These calculated values have been blurred a little, so none is exact.

This section concerns B in place of Ge at the interface of GaAs on Ge(001) (1.55×10¹⁴ per cm²), whose interfacial segregation energy (Ge bulk reference) in approximate HSE06 is about -0.10 eV.
Going by approximate HSE06, the binding energy Eb (energy released on pairing) for EF at midgap for Ta incorporated on the Hf sublattice next to Al incorporated on the Hf sublattice in monoclinic hafnium dioxide (No. 14) should be about 0.45 eV.
For P incorporated on the Si sublattice next to C incorporated on the Si sublattice in beta-silicon nitride (No. 176), the binding energy Eb (energy released on pairing) for EF at midgap at the approximate HSE06 level of theory is 0.9 eV.
The approximate r²SCAN with HSE06 band edges n-type Schottky barrier height for a MoNi₄ contact on Ge(110) (remark: this method failed its lab check) is 0.76 eV.
The short answer is that the approximate r2SCAN energy of the highest-lying transition state in which the impurity atom moves for Ge migration by the vacancy mechanism in TiC (Fm-3m, rock-salt, on Ti's site, paired with a vacancy of Ti) (remark: The search reached its limit of time before it had tried every likely hop, so a lower path is likelier than usual; The C atoms round a vacancy of Ti can bond to each other in many ways, of which a search meets only some) is 2.2 eV.
Property: lowest calculated energy vs. the NN pair (charge 0, separation 4.5 Å); system: Sn incorporated on the Ga sublattice next to Mg incorporated on the Ga sublattice in gallium(III) nitride (GaN); approximate r2SCAN value: 0.2 eV.
The lowest calculated energy vs. the NN pair (charge 0, separation 3.85 Å) obtained with approximate r2SCAN for substitutional Sn next to substitutional C in silicon (Si) is 0.22 eV.
For the unrelaxed work of separation W_sep for monolayer ZrSe₂ supported on Cu(111), the approximate r²SCAN+rVV10 value is 0.53 J m-2.
The approximate r2SCAN ε(+1/-1) − Ev for an In-site vacancy next to Sn incorporated on the In sublattice in IGZO (InGaZnO₄) (No. 10, an ordered alloy) (remark: the host may rearrange around Sn_In–v_In(+1)) is 0.04 eV.
For reference, the approximate HSE06 metastable Ec − ε(+5/+4) for C on O's site next to N on O's site in HfO2 (Pca21) (remark: C_O–N_O(+5) may not be converged) is about 2.67 eV.
The change in the band offsets of GaAs relative to Ge for carbon occupying the germanium site at the interface of GaAs grown on (110)-oriented germanium (1.46×10¹⁴ per cm²), according to approximate r2SCAN, is about 0.04 eV.
In the case of Sc-doped Ir at 750 K, the most negative segregation energy from approximate r2SCAN is -0.93 eV.
In the case of AgI(111)B with a rhombohedral MoS₂(0001) overlayer, the work of separation (WoS) from approximate r²SCAN+rVV10 is 0.74 J m-2.
The predicted relative energy when substituting for Ge in the first Si₀.₅Ge₀.₅ atomic layer (main interface site = 0) for Bi in place of Ge or Si at the interface of Si0.5Ge0.5 on Si(110) (1.19×10¹⁴ per cm²) (remark: the alloy is an ordered stand-in), using approximate HSE06, is 0.05 eV.
Note that the approximate r2SCAN segregation energy per defect for a Σ = 9 (114) grain boundary in W with solute B in interstitial void 1 is about -3.87 eV.
The predicted upper bound for the barrier height of long-range 3-D migration for Gaᵢ migration in zinc(II) oxide (ZnO) (+3 charge state) (remark: In r2SCAN a form with the displaced host atom further from the guest, or the host further rearranged, lies up to 0.3 eV below the lowest compact form), using approximate r2SCAN, is about 1.8 eV.
Method: approximate r²SCAN (Ansatz, unrelaxed); property: bulk-to-site segregation energy; structure: B in a void of the film (site 3, with 3 Ti, 3 Ge and 1 Si as neighbours) at a contact of amorphous Ti0.50(Si,Ge)0.50 on Si0.5Ge0.5, sample 3; value: -1.2 eV.
The value we adopt for the approximate HSE06 + spin-orbit coupling conduction band lineup (second layer measured from the first layer) of InAs0.375Sb0.625/In0.4375Ga0.5625Sb on In0.4375Ga0.5625Sb(001) (remark: a layer has next to no gap) is 0.32 eV.
